orthorhombic BaAg₂Sn (P2₁2₁2) | ML-DFT-r2SCAN | bulk modulus 45.1 GPa
LaNi3 on InGaP2(001) | ML-r2SCAN with HSE06 band edges (remark: this method failed a lab check) | electron injection barrier 0.49 eV
Ge(100)–Nb₃Ir interface | ML-DFT-r2SCAN | areal energy density of the interface 0.88 J m-2
monoclinic Cs₂UB₂O₇ (C2/c) | ML-DFT-HSE06 | predicted bandgap energy 4.20 eV